# Estimates from a network trained on simulations for materials that may not exist

Calculations on glassy InWSnO$_x$ (In:W:Sn = 59:23:18) with ML-r2SCAN (remark: a learned potential made the glass) yield a static dielectric constant of 16. With ML-r2SCAN, we obtain for the (102) tetragonal Fe$_2$ScSi surface (P4/mmm) a work function of 3.8 eV. Calculations on a potassium monovacancy in orthorhombic K$_2$AsP$_2$ (Fmmm) with ML-r2SCAN with HSE06 band edges (remark: further charges may be stable) yield a transition level above valence band (0/-1) of 0.2 eV. Calculations on orthorhombic AlGe$_2$NO$_7$ (Pmmn) with ML-r2SCAN yield a bulk modulus of 92 GPa.